Surrogate-model predictions for known or invented materials (not calculations).

Compound  Functional  Remark  Result
Ti0.48Si0.27Al0.25O1.875 glass  ML-HSE06  a learned potential made the glass  estimated energy gap including band tails 4.23 eV
amorphous Ga95N5 oxide  ML-HSE06  a learned potential made the glass  estimated energy gap including band tails 4.03 eV
Si0.69Ta0.31O2.155 glass  ML-HSE06  a learned potential made the glass  estimated energy gap including band tails 5.31 eV
SiSrOxNy glass (Si:Sr = 87:13, O:N = 93:7)  ML-HSE06  a learned potential made the glass  estimated energy gap including band tails 4.87 eV
amorphous Se55La22Sr15Ta8 oxide  ML-r²SCAN  a learned potential made the glass  estimated energy gap including band tails 3.43 eV
amorphous Ga13Ge7S46Se34  ML-r2SCAN+D3  a learned potential made the glass  estimated E_gap (excl. tail states) 1.56 eV
amorphous Sc71Si29 oxynitride with 9% N  ML-HSE06  a learned potential made the glass  estimated energy gap including band tails 4.62 eV
SiScYOxNy glass (Si:Sc:Y = 58:25:17, O:N = 77:23)  ML-HSE06  a learned potential made the glass  estimated energy gap including band tails 4.52 eV
Ga6Ge35S48Se11 glass  ML-r2SCAN+D3  a learned potential made the glass  estimated E_gap (excl. tail states) 1.99 eV
Ga22Ge3Se75 glass  ML-r2SCAN+D3  a learned potential made the glass  estimated E_gap (excl. tail states) 1.36 eV
amorphous Si82Mg15Ti3 oxide  ML-r²SCAN  a learned potential made the glass  estimated energy gap including band tails 3.49 eV
amorphous Sb84Ti16 oxide  ML-r²SCAN  a learned potential made the glass  estimated energy gap including band tails 2.50 eV